Machine-learning estimates, not calculations

P$\bar{6}$2m TaN(11$\bar{2}$0)/Cmcm DyCl$_{3}$(001) interface by surrogate r2SCAN+rVV10 (remark: this method failed a lab check: work of separation) → work of separation 0.33 J/m²
P6$_{3}$/mmc Ti$_{2}$InN(0001)/Pnma NiGe(001) interface by surrogate r2SCAN+rVV10 → work of separation 3.96 J/m²